# Machine-learning estimates for real and hypothetical materials

Within ML-hybrid DFT (HSE06), amorphous Sc21.6Si11La5.3O62.2 (remark: a learned potential made the glass) is found to have a predicted bandgap energy with band tails included of 5.47 eV.
the Ba0.5Ca0.5Hf0.25Sn0.75O3–SrHfO3 heterointerface, (001) orientation, at the in-plane lattice constant of SrTiO3 was studied in an ML model of a dielectric-dependent hybrid with spin–orbit coupling (remark: this method failed a lab check), where its barrier height for electrons going from Ba0.5Ca0.5Hf0.25Sn0.75O3 to SrHfO3 equals 1.22 eV.
A Va_{Y}^0 center in orthorhombic Ag2LaY2 [Cmcm] (under yttrium-rich conditions) was studied in ML-DFT (PBEsol), where its formation enthalpy equals 1.74 eV.
amorphous SiO2/HfO2 with an oxide layer of 50% Ba and 50% Ta was studied in ML-DFT (r2SCAN) (remark: a learned potential made the glass; this method failed a lab check; the HfO2 is largely crystalline), where its shift in threshold voltage equals -0.784 V.
A Va_{F} center in hexagonal F2Mg [P-62m] (at the defect's most favorable μ limit) was studied in ML-r2SCAN with HSE06 band edges (remark: further charges may be stable), where its defect formation energy E^f for a mid-gap Fermi level equals -1.09 eV.
YPd3 on top of Si (100), with segregated La was studied in ML-DFT (r2SCAN), where its interface energy equals -0.33 J/m2.
Within ML-hybrid DFT (HSE06), an O_{S} center in monoclinic In3S4Sb [P2_1/m] (remark: further charges may be stable) is found to have a (0/+1) level relative to the valence band maximum of 0.13 eV.
Within ML-r2SCAN+rVV10, a Va_{Sb}^0 center in rhombohedral As4Cd9Hg3Rb6Sb6 [R-3m] (under antimony-rich conditions) is found to have a formation enthalpy of 1.75 eV.